Estimates for ideal, clean interfaces

an OsAs2(010) [Pnnm]/CaS(100) [Fm-3m] stack was studied in surrogate r2SCAN+rVV10, where its ideal work of separation (W_sep) equals 0.4 J/m^2.